Machine-learning estimates, not calculations

We ran ML-estimated r²SCAN+rVV10 on tetragonal zirconium dihydride (101) on top of hexagonal titanium diboride (0001) and found that its work of separation is 3.68 J/m^2.
We ran ML-estimated r²SCAN+rVV10 on rhombohedral KPrTe2(10-14) on top of orthorhombic disilicon dinitride oxide (010) and found that its work of separation is 1.5 J/m^2.
When cubic copper(110) on top of hexagonal molybdenum diselenide (0001) is calculated with ML-estimated r²SCAN+rVV10 (remark: this method failed a lab check: work of separation), the work of separation is 1.11 J/m^2.
When cubic LaPd3(111) on top of cubic copper(I) iodide (110) is calculated with ML-estimated r²SCAN+rVV10 (remark: this method failed a lab check: work of separation), the work of separation is 1.26 J/m^2.
We ran ML-estimated r²SCAN+rVV10 on Fd-3m LuIr2(100) on Pnma NaMgF3(010) (remark: this method failed a lab check: work of separation) and found that its work of separation is 1.41 J/m^2.
When Cmce Ga(100) on Fm-3m Au(111) is calculated with ML-estimated r²SCAN+rVV10, the work of separation is 1.81 J/m^2.
We ran ML-estimated r²SCAN+rVV10 on cubic terbium monotelluride (100) on top of cubic palladium(111) and found that its work of separation is 2.78 J/m^2.
We ran ML-estimated r²SCAN+rVV10 on Fm-3m Ca(100) on I4/mcm CsN3(110) (remark: this method failed a lab check: work of separation) and found that its work of separation is 0.25 J/m^2.